Learned estimates of DFT results for real and hypothetical materials.

## GaAs/In<sub>0.1875</sub>Al<sub>0.6875</sub>Ga<sub>0.125</sub>P heterostructure, pseudomorphic on In<sub>0.625</sub>Al<sub>0.375</sub>P(001)
ML-HSE06 + spin-orbit coupling results
remark: this method failed a lab check
ΔE<sub>c</sub> (In<sub>0.1875</sub>Al<sub>0.6875</sub>Ga<sub>0.125</sub>P relative to GaAs): 0.01 eV

## In<sub>2</sub>Si<sub>2</sub>Ge<sub>2</sub>AsP (space group P2/m)
ML-r2SCAN+rVV10 results
conduction-band effective mass: 0.105 m_0

## LaInSn<sub>3</sub>Se<sub>5</sub> (space group Pna2<sub>1</sub>)
ML-r2SCANh results
estimated band gap E<sub>g</sub>: 1.13 eV

## a-Al<sub>0.57</sub>Si<sub>0.22</sub>Hf<sub>0.21</sub>O<sub>1.71</sub>
ML-r2SCAN+rVV10 results
remark: a learned potential made the glass
energy of formation: -3.26 eV atom⁻¹

## a-Y<sub>0.44</sub>Ti<sub>0.31</sub>Zn<sub>0.25</sub>O<sub>1.53</sub>
ML-r2SCAN+rVV10 results
remark: a learned potential made the glass
energy of formation: -3.27 eV atom⁻¹

## amorphous Ag6Te71Se23
ML-r2SCAN+rVV10 results
remark: a learned potential made the glass
volumetric mass density: 5.77 g/cm^3

## CsTlPb2Br8 (space group Ibca)
ML-r2SCAN+U+rVV10 results
conduction-band effective mass: 1.01 m_0

## Ta (110) deposited on ruthenium diboride-type RuB<sub>2</sub> (110)
ML-r2SCAN+rVV10 results
remark: this method failed a lab check
separation work: 5.18 J m⁻²

## ZnS<sub>0.5</sub>Te<sub>0.5</sub>/Hg<sub>0.5</sub>Zn<sub>0.5</sub>S heterostructure, pseudomorphic on Ge(110)
ML-HSE06 + spin-orbit coupling results
remark: this method failed a lab check
ΔE<sub>v</sub> (ZnS<sub>0.5</sub>Te<sub>0.5</sub> relative to Hg<sub>0.5</sub>Zn<sub>0.5</sub>S): 0.70 eV

## amorphous aluminum strontium oxynitride (Sr/(Al+Sr) = 0.06, N/(N+O) = 0.17)
ML-DFT-r2SCAN results
remark: a learned potential made the glass
ΔE<sub>f</sub>: -2.76 eV atom⁻¹

## Li<sub>2</sub>LaNdPt<sub>2</sub> (space group Fm-3m)
ML-DFT-r2SCAN results
shear modulus G: 19.8 GPa

## Y<sub>4</sub>Sn<sub>2</sub>PdAu<sub>3</sub> (space group Cmmm)
ML-DFT-r2SCAN results
shear modulus G: 35.6 GPa